{"formula": "Si₁₋ₓGeₓ (x = 0.875)/InₓGa₁₋ₓP (x = 0.875) heterostructure, strained to InAs₀.₃₇₅P₀.₆₂₅ (001)", "xc": "ML-HSE06+SOC", "remark": "this method failed a lab check", "conduction band discontinuity ΔE_c (positive if higher in In₀.₈₇₅Ga₀.₁₂₅P) [eV]": 0.23}